Surrogate-model predictions for known or invented materials (not first-principles results):

When an YHfNi(112) slab (space group P4/nmm, tetragonal) is calculated with ML-r²SCAN, the direction-averaged surface stress (tensile positive) is 1.32 N/m.

When LiCd4Re2P9 (space group P-421m) is calculated with ML-GW (G0W0 from r²SCAN), the estimated direct band gap with SOC is 1.45 eV.

We ran ML-r²SCAN shifted to the HSE06 gap on In2Nb3Cl9 (space group C2/m, monoclinic) and found that its long-wavelength birefringence is 0.106.

When Ti2NbRe (space group Fm-3m, cubic) is calculated with ML-r²SCAN, the reflectance at 550 nm is 51.7 %.

We ran ML-r²SCAN on CaLaLuGa4Ir (space group Amm2, orthorhombic) and found that its reflectance at 450 nm is 49.4 %.

We ran ML-r²SCAN on Ba24CrFe4Si4Ni6 (space group R3m, rhombohedral) and found that its energy change from FM to the most stable non-FM ordering is -12 meV per magnetic atom.

When LiAuThS3 (space group Cmcm, orthorhombic) is calculated with ML-r²SCAN+rVV10, the ΔEf with SOC is -1.49 eV atom⁻¹.

When MgNiAl4 (space group Cmcm, orthorhombic) is calculated with ML-r²SCAN, the Im ε_inter at ħω = 2 eV is 31.2.

We ran ML-r²SCAN on ScZrS2 (space group R3m) and found that its lowest plasmon energy is 18.8 eV.

When YIrTiGe2 (space group P4/nmm, tetragonal) is calculated with ML-r²SCAN, the spectral width of the hyperbolic regime is 0.000 eV.

When Pa10ZnCuSb6 (space group P63/mcm, hexagonal) is calculated with ML-r²SCAN+rVV10, the cohesive energy Ec is 5.47 eV atom⁻¹.

We ran ML-r²SCAN+rVV10 with HSE06 band edges on AgScSe2(10-12)/AlInAs2(112) [zincblende (110)] and found that its conduction-band edge of AgScSe2 above that of AlInAs2 is -0.18 eV.

When Li2InFeF6 (space group Imm2, orthorhombic) is calculated with ML-r²SCAN + spin-orbit coupling, the coefficient α of the linear-in-k spin splitting in the conduction band is 0.0725 eV Å.

We ran ML-r²SCAN+U on IrCa2O6 (space group P-31m, trigonal) and found that its Debye temperature (ΘD) is 410 K.

When Zr4Bi40BSe14 (space group Cc, monoclinic) is calculated with ML-r²SCAN+rVV10, the minimum principal-axis bare plasma energy ħω_p,min is 0.95 eV.

When ordered Mg0.5Zn0.5Sb (space group Pca21, orthorhombic) is calculated with ML-r²SCAN shifted to the HSE06 gap, the optical absorption edge at 1 μm⁻¹ (direct transitions only) is 1.09 eV.

We ran ML-r²SCAN on ZrTaNi3Rh3 (space group I4/mmm) and found that its Im ε_inter at ħω = 2 eV is 30.6.

We ran ML-r²SCAN on CaZrV2O8 (space group I-4m2) and found that its square of the largest thickness-shear coupling factor k is 0.1 %.

When Mg9Te3S4O2 (space group R-3, rhombohedral) is calculated with ML-r²SCAN, the integrated intensity of the strongest infrared absorption band is 2519 km/mol.

When C14H14BrNO4 (space group P21) (at 300 K) is calculated with ML-r²SCAN, the anharmonic phonon line width in % of frequency (heat-capacity-weighted average) is 5.13.

When SrPd2Ni3 (space group C2/m) is calculated with ML-r²SCAN, the reflectance at 550 nm is 58.4 %.

When Cr2SeSBr2 (space group Pmm2, orthorhombic) is calculated with ML-r²SCAN+rVV10 shifted to the HSE06 gap, the optical birefringence at 589 nm is 0.82.

We ran ML-r²SCAN on Mg2Au3In4 (space group C2/m) and found that its fraction of incident sunlight absorbed by an opaque specimen is 20.9 %.

We ran ML-r²SCAN on NiCu3Pd2 (space group Cmmm) and found that its binding energy per atom relative to free atoms (SOC included) is 4.15 eV atom⁻¹.